Output of a DFT surrogate for real and hypothetical materials (not simulated directly)

ML-r²SCAN+rVV10 run on rhombohedral NiCoZrScAs2(10-17) surface [R3m] finished: E_vac − E_VBM = 4.0 eV
ML-r²SCAN+rVV10 run on triclinic CoZn8Mg3Te9Se3(010) surface [P-1] finished: E_vac − E_VBM = 5.5 eV
ML-r2SCAN run on triclinic W2SrBaO8(100) surface [P-1] finished: E_vac − E_VBM = 6.9 eV
ML-r²SCAN+rVV10 run on hexagonal Ag2S (silver sulfide) [P6_3/mmc], (11-20) face finished: E_vac − E_VBM = 5.5 eV